Neural-network predictions for known or invented materials (not first-principles results)

When BaNaFeO3 (Pmm2) is calculated with ML-r²SCAN, the energy of cohesion is 4.8 eV/atom. We ran ML-r²SCAN on Ca2Pt6SiB (R-3m) and found that its energy width ΔE of the hyperbolic window is 0.00 eV. When C13H14Br2N2Cd (P2_1/m) is calculated with ML-r2SCAN+rVV10, the electron density-of-states effective mass is 5 m₀. When La6MgRh2 (C2/m) is calculated with ML-r²SCAN, the smallest eigenvalue of the unscreened plasma frequency tensor is 2.2 eV. When FrNiVF6 (Imma) is calculated with ML-r2SCAN+U, the energy difference from the first conduction band to the next with the same spin is 0.9 eV. We ran ML-r²SCAN on BaAl2O4 (Fd-3m) and found that its ∂E_g/∂p is 38 meV/GPa. When Cs5SrMgBi2H3 (Pm) is calculated with ML-r2SCAN shifted to the HSE06 gap+SOC, the photon energy hν at the 1 per micron onset of direct absorption is 1.4 eV. When PMoO3 (R-3) is calculated with ML-r2SCAN+U, the effective electron mass in the c direction is 5 m₀. When P4/mmm BaNb4O6(100) on Pm-3m SrTiO3(110) is calculated with ML-r2SCAN+rVV10 with HSE06 band edges (remark: this method failed a lab check), the hole Schottky barrier is 3.2 eV. When Y2CuIn9 (P4/mmm) is calculated with ML-r²SCAN, the −ε_1/ε_2 at 633 nm is 0.9. When La2CuN2F2 (I4/mmm) is calculated with ML-r²SCAN, the maximum phonon frequency is 588 cm-1. When La2CBr2 (P-3m1) is calculated with ML-r2SCAN+rVV10 shifted to the HSE06 gap, the Δn(589 nm) is 0.6. When Sr3CdV12O32 (C2/m) is calculated with ML-r2SCAN+U, the volume is 13 Å^3/atom. When PtZn2Sn2Ge2 (C2/m) is calculated with ML-r²SCAN, the tensile modulus is 86 GPa. We ran ML-r2SCAN+D4 on Y2NpSe3 (P-3m1) and found that its tensile modulus is 98 GPa. When KBa2InTe3 (R3m) is calculated with ML-r2SCAN+rVV10, the total magnetic moment per atom is 0.00 Bohr magnetons per atom. When Rb2CdSn2O4 (C2/m) is calculated with ML-r2SCAN+SOC, the spin splitting of the conduction band is 0 meV. When Co3Ni12Rh (P4/mmm) is calculated with ML-r²SCAN, the total magnetic moment per atom is 1.01 Bohr magnetons per atom. When C4H8Cl2N4Cu (P2_1/c) is calculated with ML-r2SCAN+rVV10, the ρ is 2.0 g/cm³. We ran ML-r2SCAN+U on LaNiInSnO6 (C2) and found that its largest local moment is 1.7 μB. We ran ML-r²SCAN on CaNbGeSi5 (C2/c) and found that its longitudinal speed of sound is 6.6 km s⁻¹. When BaAl4Zn2 (P4_2/mnm) is calculated with ML-r²SCAN, the visible light transmittance of a 10 nm film is 13 %. When CdSi5As2 (P-4m2) is calculated with ML-r2SCAN+rVV10 shifted to the HSE06 gap, the predicted offset of the absorption onset above the band gap is 0.73 eV. When La2RaPd2 (I4/mmm) is calculated with ML-r²SCAN, the ρλ figure of merit along the worst transport axis is 26 ×10⁻¹⁶ Ω m².